# Predictions of a model fitted to DFT for real and hypothetical materials (not calculations)

Calculations on Cu₉TlY₃B₃O₂₃ (space group C2/m) with ML-r2SCAN meta-GGA yield an average electron effective mass of 2.49 mₑ.

Calculations on VB2As2RhS11 (space group P63mc) with ML-HSE06 hybrid DFT yield an estimated Eg of 1.03 eV.